Estimates from a network trained on simulations (not simulated directly)

Calculations on Rh3IrInZn4Al3 (Cmcm) with ML-r²SCAN yield a predicted E_g of 0.0 eV.
Calculations on WFeO2 (Pnma) with ML-r²SCAN yield a predicted E_g of 0.0 eV.
With ML-r²SCAN, we obtain for Cu3W (P-3m1) a predicted E_g of 0.0 eV.
With ML-r²SCAN+rVV10, we obtain for C16H19OP (P21) a predicted E_g of 3.8 eV.